CsNaRe2O8 (Cmcm) | ML-r²SCAN with spin–orbit coupling | valence spin splitting 0.0 meV
ZnMgSeS (R3m, no. 160) | ML-r²SCAN with spin–orbit coupling | valence spin splitting 0.0 meV